Machine-learning estimates, not calculations

cubic ScSb (100) deposited on tetragonal HgCdTe2 (001) [zincblende (100)] by ML-r2SCAN+rVV10 (remark: this method failed a lab check: work of separation) -> work of separation (WoS) 0.4 J m-2
hexagonal YCo5 (0001) deposited on tetragonal Hf2Ge (101) by ML-r2SCAN+rVV10 -> work of separation (WoS) 4.07 J m-2
hexagonal Ho (0001) deposited on cubic BaF2 (111) by ML-r2SCAN+rVV10 (remark: this method failed a lab check: work of separation) -> work of separation (WoS) 0.76 J m-2
cubic HfRu (110) deposited on tetragonal AgInTe2 (001) by ML-r2SCAN+rVV10 (remark: this method failed a lab check: work of separation) -> work of separation (WoS) 2.13 J m-2
orthorhombic BaCeO3 (010) deposited on tetragonal Sr2ZnN2 (001) by ML-r2SCAN+rVV10 -> work of separation (WoS) 0.89 J m-2
R-3 Mo3Te4(11-20) on P63/mmc Hf(0001) by ML-r2SCAN+rVV10 -> work of separation (WoS) 2.22 J m-2
rhombohedral Al2O3 (0001) deposited on hexagonal CaIn2P2 (0001) by ML-r2SCAN+rVV10 -> work of separation (WoS) 1.12 J m-2
W (100) [Im-3m] deposited on cubic LuRh2 (100) by ML-r2SCAN+rVV10 -> work of separation (WoS) 5.33 J m-2
cubic Cu3Au (100) deposited on tetragonal Ta2Ni (211) by ML-r2SCAN+rVV10 -> work of separation (WoS) 4.43 J m-2
film of Y (0001) on OsB2 (110) (ruthenium diboride type) by ML-r2SCAN+rVV10 (remark: this method has passed no lab check, and failed one on pairs that react) -> interfacial cleavage energy 4.14 J m-2
Fm-3m Yb(110) on P-3m1 NiTe2(0001) by ML-r2SCAN+rVV10 -> work of separation (WoS) 2.07 J m-2
cubic RuAl (111) deposited on hexagonal AlB2 (0001) by ML-r2SCAN+rVV10 -> work of separation (WoS) 5.13 J m-2
Fm-3m Li3Sb(111) on R-3m NaLuS2(0001) by ML-r2SCAN+rVV10 -> work of separation (WoS) 0.77 J m-2
cubic Au (111) deposited on tetragonal Ba2TiSi2O8 (110) by ML-r2SCAN+rVV10 (remark: this method failed a lab check: work of separation) -> work of separation (WoS) 1.07 J m-2
trigonal NiTe2 (0001) deposited on cubic LiBr (110) by ML-r2SCAN+rVV10 (remark: this method failed a lab check: work of separation) -> work of separation (WoS) 0.21 J m-2
tetragonal V5Si3 (101) deposited on trigonal BaMg2As2 (0001) by ML-r2SCAN+rVV10 (remark: this method failed a lab check: work of separation) -> work of separation (WoS) 1.65 J m-2
cubic ZrIr3 (100) deposited on cubic SrTl (110) by ML-r2SCAN+rVV10 -> work of separation (WoS) 3.09 J m-2
tetragonal Nb3B2 (110) deposited on tetragonal MoSi2 (101) by ML-r2SCAN+rVV10 -> work of separation (WoS) 4.68 J m-2
cubic LaS (100) deposited on tetragonal Sn (110) by ML-r2SCAN+rVV10 -> work of separation (WoS) 1.26 J m-2
cubic Ta3Al2C (100) deposited on cubic Bi2Ir2O7 (100) by ML-r2SCAN+rVV10 -> work of separation (WoS) 4.94 J m-2
orthorhombic SrSn (111) deposited on tetragonal SnO2 (110) by ML-r2SCAN+rVV10 (remark: this method failed a lab check: work of separation) -> work of separation (WoS) 1.74 J m-2
P-3m1 Ta2C(10-10) on Pna21 BeSiN2(010) by ML-r2SCAN+rVV10 (remark: this method failed a lab check: work of separation) -> work of separation (WoS) 3.38 J m-2
P42/mnm RuO2(110) on Pm-3m FeNi3(100) by ML-r2SCAN+rVV10 -> work of separation (WoS) 3.08 J m-2
Ru(0001) on RhSi(001) (FeSi structure) by ML-r2SCAN+rVV10 (remark: this method has passed no lab check, and failed one on pairs that react) -> interfacial cleavage energy 4.17 J m-2